Q: What does ML-DFT (r2SCAN) give for BaYAl4 (No. 216)?
A: The CIE 1976 lightness is 81.

Q: What does ML-DFT (r2SCAN) give for Ca2Ir2PdGa3 (No. 8)?
A: The CIE 1976 lightness is 79.

Q: What does ML-DFT (r2SCAN) give for La2LuTa2Mo2Rh7 (No. 74)?
A: The CIE 1976 lightness is 79.

Task: estimate the ML-DFT (r2SCAN) result for Tb3PtGa10 (No. 47).
Answer: CIE 1976 lightness 80

Q: What does ML-DFT (r2SCAN) give for LaRh2Ga3 (No. 63)?
A: The CIE 1976 lightness is 77.

Task: estimate the ML-DFT (r2SCAN) result for Sc2U2In5Mo2 (No. 5).
Answer: CIE 1976 lightness 79

Q: What does ML-DFT (r2SCAN) give for CaGe5 (No. 71)?
A: The CIE 1976 lightness is 86.

Q: What does ML-DFT (r2SCAN) give for Sr2NiAu3Zr4 (No. 115)?
A: The CIE 1976 lightness is 75.

Q: What does ML-DFT (r2SCAN) give for BaCo2Sn2 (No. 12)?
A: The CIE 1976 lightness is 73.

Q: What does ML-DFT (r2SCAN) give for Mg8Pt2Bi (No. 12)?
A: The CIE 1976 lightness is 85.

Q: What does ML-DFT (r2SCAN) give for Y3RhPd2Ga2Sn (No. 38)?
A: The CIE 1976 lightness is 74.

Task: estimate the ML-DFT (r2SCAN) result for Ti4VIr5 (No. 47).
Answer: CIE 1976 lightness 80

Q: What does ML-r2SCAN+rVV10 give for CaY2S3 (Immm)?
A: The CIE 1976 lightness is 74.

Q: What does ML-DFT (r2SCAN) give for Zr4Sb2Pd9Rh9 (No. 65)?
A: The CIE 1976 lightness is 80.

Q: What does ML-DFT (r2SCAN) give for SrMg3Ag9 (No. 12)?
A: The CIE 1976 lightness is 94.

Q: What does ML-DFT (r2SCAN) give for Hf4NiPt (No. 97)?
A: The CIE 1976 lightness is 80.

Q: What does ML-DFT (r2SCAN) give for Ni2AlSi (No. 4)?
A: The CIE 1976 lightness is 77.

Q: What does ML-DFT (r2SCAN) give for LiCu3MnSe4 (No. 215)?
A: The CIE 1976 lightness is 48.

Task: estimate the ML-DFT (r2SCAN) result for YMg2In2 (No. 139).
Answer: CIE 1976 lightness 81

Q: What does ML-r2SCAN+rVV10 give for Y6CrSb2 (P-62m)?
A: The CIE 1976 lightness is 70.

Q: What does ML-DFT (r2SCAN) give for Ta3Zr4Al6 (R-3m)?
A: The CIE 1976 lightness is 79.

Q: What does ML-DFT (r2SCAN) give for IrMgAg6 (No. 187)?
A: The CIE 1976 lightness is 86.

Q: What does ML-DFT (r2SCAN) give for PrGa5 (P6/mmm)?
A: The CIE 1976 lightness is 88.

Task: estimate the ML-DFT (r2SCAN) result for Ta4Ir5In (No. 123).
Answer: CIE 1976 lightness 77

Task: estimate the ML-DFT (r2SCAN) result for YbPd2Ge2 (No. 139).
Answer: CIE 1976 lightness 77

Task: estimate the ML-DFT (r2SCAN) result for Ba2Pt4InGe3 (P-4m2).
Answer: CIE 1976 lightness 80

Task: estimate the ML-DFT (r2SCAN) result for La3Ir4Al7 (P-6m2).
Answer: CIE 1976 lightness 79

Q: What does ML-r2SCAN+rVV10 give for YAu2Te3 (C2/m)?
A: The CIE 1976 lightness is 66.

Task: estimate the ML-DFT (r2SCAN) result for SrPCu2Si2 (P-3m1).
Answer: CIE 1976 lightness 73

Task: estimate the ML-DFT (r2SCAN) result for Zr2Pd3GaAs4 (No. 115).
Answer: CIE 1976 lightness 78

Task: estimate the ML-DFT (r2SCAN) result for Sr2Pt5Si2 (No. 166).
Answer: CIE 1976 lightness 80

Task: estimate the ML-DFT (r2SCAN) result for CrNbFeGa (No. 119).
Answer: CIE 1976 lightness 79